These calculated values have been blurred a little, so none is exact

Task: estimate the approximate DFT-HSE06 result for Ti on Hf's site next to a vacancy of O in HfO2 (space group Pca21).
Answer: binding energy of the complex (isolated defects minus complex) for Ti(Hf)^{-2} + V(O)^{-2} ⇌ (Ti(Hf)-V(O))^{-4} -0.17 eV